Approximate values from a learned model for materials that may not exist.

We ran ML-DFT (r2SCAN) on Y4CuZn [P-1] and found that its DOS(EF) is 0.81 per eV per atom.